Estimated by a model fitted to DFT

TmAu (100) [Pm-3m] on top of Ca (111) [Fm-3m]
functional: ML-r2SCAN+rVV10
work of separation: 2.19 J m⁻²

Im-3m Cs(100) on Cmcm BaZnOS(010)
functional: ML-r2SCAN+rVV10
remark: this method failed a lab check: work of separation
work of separation: 0.32 J m⁻²

HfTe3 (001) [P21/m] on top of Cr (100) [Im-3m]
functional: ML-r2SCAN+rVV10
work of separation: 1.44 J m⁻²

Sb(0001) on MoB2(01−12) (rhombohedral MoB2 structure)
functional: ML-r2SCAN+rVV10
remark: this method has passed no lab check, and failed one on pairs that react
work of separation: 1.38 J m⁻²

AlB2 (10-12) [P6/mmm] on top of Ag2BaGeS4 (001) [I-42m]
functional: ML-r2SCAN+rVV10
remark: this method failed a lab check: work of separation
work of separation: 1.02 J m⁻²

HoTl (110) [Pm-3m] on top of CoGa3 (100) [P42/mnm]
functional: ML-r2SCAN+rVV10
work of separation: 2.26 J m⁻²

Hf2Ge (112) [I4/mcm] on top of SrPd2 (111) [Fd-3m]
functional: ML-r2SCAN+rVV10
work of separation: 3.06 J m⁻²

PtIn2 (111) [Fm-3m] on top of Na (111) [Im-3m]
functional: ML-r2SCAN+rVV10
work of separation: 1.18 J m⁻²

ThGe (100) [Fm-3m] on top of CsCl (100) [Pm-3m]
functional: ML-r2SCAN+rVV10
remark: this method failed a lab check: work of separation
work of separation: 0.56 J m⁻²

Ca2ZnN2 (110) [I4/mmm] on top of CaSO4 (001) [Cmcm]
functional: ML-r2SCAN+rVV10
work of separation: 0.61 J m⁻²

IrGe4 (10-11) [P3121] on top of SrS (100) [Fm-3m]
functional: ML-r2SCAN+rVV10
remark: this method failed a lab check: work of separation
work of separation: 0.68 J m⁻²

R-3m PtCoO2(0001) on I4/mmm Ba2SnO4(001)
functional: ML-r2SCAN+rVV10
remark: this method failed a lab check: work of separation
work of separation: 1.34 J m⁻²

SrSnO3 (001) [Pnma] on top of AlInP2 (112) [P-4m2] [zincblende (110)]
functional: ML-r2SCAN+rVV10
work of separation: 1.77 J m⁻²

I4/mmm Rb2CaH4(001) on P63mc CdS(11-20)
functional: ML-r2SCAN+rVV10
work of separation: 0.46 J m⁻²

MnTe (10-10) [P63/mmc] on top of TlBiTe2 (0001) [R-3m]
functional: ML-r2SCAN+rVV10
work of separation: 0.27 J m⁻²

Ta (110)–B-terminated rhombohedral MoB2-structured MoB2 (0001) interface
functional: ML-r2SCAN+rVV10
remark: this method has passed no lab check, and failed one on pairs that react
work of separation: 6.12 J m⁻²

CuAl2 (101) [I4/mcm] on top of GdSb (100) [Fm-3m]
functional: ML-r2SCAN+rVV10
work of separation: 1.54 J m⁻²

P6/mmm LaGa2(0001) on Pm-3m LaZn(110)
functional: ML-r2SCAN+rVV10
work of separation: 2.52 J m⁻²

Fm-3m CaS(100) on C2221 BaNb2O6(021)
functional: ML-r2SCAN+rVV10
work of separation: 0.57 J m⁻²

BiOF (001) [P4/nmm] on top of HfSe2 (0001) [P-3m1]
functional: ML-r2SCAN+rVV10
work of separation: 0.26 J m⁻²

P-6m2 ZrTe(11-20) on Fm-3m LiF(100)
functional: ML-r2SCAN+rVV10
remark: this method failed a lab check: work of separation
work of separation: 0.23 J m⁻²

Fd-3m LaRh2(110) on P2/c InTaO4(110)
functional: ML-r2SCAN+rVV10
remark: this method failed a lab check: work of separation
work of separation: 2.77 J m⁻²

NbAu2 (10-10) [P6/mmm] on top of Sr2Ru3O10 (10-1) [C2/m]
functional: ML-r2SCAN+rVV10
work of separation: 5.16 J m⁻²

V3B4 (110) [Immm] on top of YSi2 (11-20) [P6/mmm]
functional: ML-r2SCAN+rVV10
work of separation: 2.5 J m⁻²